Surrogate-model predictions

Within estimated DFT-HSE06, Mn on Al's site next to interstitial Na in wurtzite AlN [P63mc] is found to have a binding energy E_b for Mn_Al^+1 + Na_i^+1 → (Mn_Al-Na_i)^+2 (positive = bound) of -0.31 eV.
Within ML-predicted DFT-HSE06, the carbon-vacancy pair (C_i–V_Ga) in hexagonal GaN is found to have a binding energy E_b for Fermi level in the middle of the gap (positive = bound) of 5.1 eV.
The manganese-beryllium pair (Mn_i–Be_i) in monoclinic HfO2 was studied in ML-estimated DFT-HSE06, where its binding energy E_b for neutral pair from neutral constituents (positive = bound) equals 0.65 eV.
Within ML-predicted DFT-HSE06, the hafnium-iron pair (Hf_Al–Fe_Al) in α-Al2O3 is found to have a binding energy E_b for Fe_Al^-2 + Hf_Al^-1 → (Fe_Al-Hf_Al)^-3 (positive = bound) of 0.83 eV.
Interstitial Cl next to interstitial H in MgO [Fm-3m] was studied in ML-predicted DFT-HSE06, where its binding energy E_b for neutral pair from neutral constituents (positive = bound) equals 2.69 eV.
Within ML-DFT-HSE06, the tin-nitrogen pair (Sn_Mo–N_S) in 2H-MoS2 is found to have a binding energy E_b for Fermi level in the middle of the gap (positive = bound) of -0.02 eV.
The titanium-phosphorus pair (Ti_Si–P_O) in Si2N2O [Cmc21, #36] was studied in ML-DFT-HSE06, where its binding energy E_b for P_O^+2 + Ti_Si^0 + h⁺ → (P_O-Ti_Si)^+3 (positive = bound) equals 1.69 eV.
The iron-boron pair (Fe_i–B_Cd) in zinc-blende CdTe [F-43m, #216] was studied in ML-DFT-HSE06, where its binding energy E_b for neutral pair from neutral constituents (positive = bound) equals 0.18 eV.
The phosphorus-sodium pair (P_Cu–Na_Cu) in cuprite Cu2O was studied in ML-DFT-HSE06, where its binding energy E_b for Na_Cu^0 + P_Cu^0 → (Na_Cu-P_Cu)^0 (positive = bound) equals 0.34 eV.
Within surrogate DFT-HSE06, a vanadium interstitial defect paired with a beryllium vacancy in wurtzite BeO [P63mc, #186] is found to have a binding energy E_b for Fermi level in the middle of the gap (positive = bound) of 4.18 eV.
Si on Ca's site next to Si on F's site in CaF2 [Fm-3m] was studied in ML-estimated DFT-HSE06, where its binding energy E_b for Si_Ca^-1 + Si_F^-2 → (Si_Ca-Si_F)^-3 (positive = bound) equals 1.99 eV.
Within estimated DFT-HSE06, the rhenium-arsenic pair (Re_Hf–As_Zr) in ordered Hf0.5Zr0.5O2 [Pc, #7] (long-range-ordered alloy) is found to have a binding energy E_b for As_Zr^+1 + Re_Hf^+1 → (As_Zr-Re_Hf)^+2 (positive = bound) of 0.19 eV.
The nickel-iodine pair (Ni_i–I_C) in diamond (C) was studied in estimated DFT-HSE06, where its binding energy E_b for I_C^0 + Ni_i^0 → (I_C-Ni_i)^0 (positive = bound) equals 2.47 eV.
Within ML-DFT-HSE06, the fluorine-carbon pair (F_As–C_As) in zinc-blende GaAs [F-43m, #216] is found to have a binding energy E_b for C_As^-1 + F_As^0 → (C_As-F_As)^-1 (positive = bound) of 0.22 eV.
Within ML-estimated DFT-HSE06, the nickel-fluorine pair (Ni_i–F_C) in 4H-SiC [P63mc, #186] is found to have a binding energy E_b for F_C^0 + Ni_i^0 → (F_C-Ni_i)^0 (positive = bound) of 1.81 eV.
The magnesium-lithium pair (Mg_Zn–Li_Zn) in sphalerite (ZnS) was studied in ML-DFT-HSE06, where its binding energy E_b for Fermi level at the valence band maximum (positive = bound) equals 0.06 eV.
Within ML-predicted DFT-HSE06, the vacancy-magnesium pair (V_Si–Mg_Si) in α-quartz SiO2 [P3221, #154] is found to have a binding energy E_b for neutral pair from neutral constituents (positive = bound) of 3.58 eV.
Within surrogate DFT-HSE06, Fe on Al's site next to Mg on Al's site in rhombohedral LaAlO3 [R-3c] is found to have a binding energy E_b for Fe_Al^-1 + Mg_Al^-1 → (Fe_Al-Mg_Al)^-2 (positive = bound) of -0.1 eV.
Within estimated DFT-HSE06, the nitrogen-boron pair (N_i–B_Si) in diamond cubic Si is found to have a binding energy E_b for neutral pair from neutral constituents (positive = bound) of 1.73 eV.
A vanadium interstitial defect paired with zirconium on the gallium site in 3C-GaP was studied in ML-predicted DFT-HSE06, where its binding energy E_b for Zr_Ga^+1 + vanadium_i^+2 → (Zr_Ga-vanadium_i)^+3 (positive = bound) equals -0.43 eV.
The nickel-fluorine pair (Ni_i–F_O) in monoclinic Ga2O3 was studied in estimated DFT-HSE06, where its binding energy E_b for neutral pair from neutral constituents (positive = bound) equals 0.21 eV.
The phosphorus-iron pair (P_O–Fe_Ge) in alpha-quartz GeO2 [P3121, #152] was studied in ML-predicted DFT-HSE06, where its binding energy E_b for Fe_Ge^0 + P_O^+1 → (Fe_Ge-P_O)^+1 (positive = bound) equals 1.76 eV.
Within ML-DFT-HSE06, Be on Zn's site next to Cl on O's site in wurtzite ZnO [P63mc] is found to have a binding energy E_b for Be_Zn^0 + Cl_O^+1 → (Be_Zn-Cl_O)^+1 (positive = bound) of 0.41 eV.
Within estimated DFT-HSE06, a vanadium interstitial defect paired with an iron interstitial defect in C-type Y2O3 is found to have a binding energy E_b for neutral pair from neutral constituents (positive = bound) of 0.47 eV.
Cd on In's site next to Fe on In's site in bixbyite In2O3 [Ia-3] was studied in ML-predicted DFT-HSE06, where its binding energy E_b for Cd_In^0 + Fe_In^0 → (Cd_In-Fe_In)^0 (positive = bound) equals 0.5 eV.
Within surrogate DFT-HSE06, the manganese-chlorine pair (Mn_i–Cl_S) in tungstenite (WS2) [P63/mmc, #194] is found to have a binding energy E_b for Fermi level at the valence band maximum (positive = bound) of -0.92 eV.
Within surrogate DFT-HSE06, the vacancy-fluorine pair (V_In–F_P) in zinc-blende InP [F-43m, #216] is found to have a binding energy E_b for F_P^+1 + V_In^-2 → (F_P-V_In)^-1 (positive = bound) of 2.87 eV.
Within ML-predicted DFT-HSE06, the antimony-sodium pair (Sb_Sn–Na_Sn) in rutile SnO2 is found to have a binding energy E_b for Na_Sn^-3 + Sb_Sn^+1 → (Na_Sn-Sb_Sn)^-2 (positive = bound) of 1.38 eV.
Within ML-estimated DFT-HSE06, Nb on B's site next to Sb on B's site in h-BN [P63/mmc] is found to have a binding energy E_b for Nb_B^+1 + Sb_B^+1 → (Nb_B-Sb_B)^+2 (positive = bound) of 0.6 eV.
The phosphorus-aluminum pair (P_Ge–Al_Si) in zinc-blende Si0.5Ge0.5 (long-range-ordered alloy) was studied in ML-estimated DFT-HSE06, where its binding energy E_b for Fermi level in the middle of the gap (positive = bound) equals 0.73 eV.
The vacancy-silicon pair (V_O–Si_Ga) in InGaZnO4 [P2/m, #10] (long-range-ordered alloy) was studied in ML-estimated DFT-HSE06, where its binding energy E_b for Fermi level at the valence band maximum (positive = bound) equals -0.58 eV.
C on O's site next to I on O's site in rutile TiO2 [P42/mnm] was studied in ML-estimated DFT-HSE06, where its binding energy E_b for C_O^-2 + I_O^+1 → (C_O-I_O)^-1 (positive = bound) equals 0.25 eV.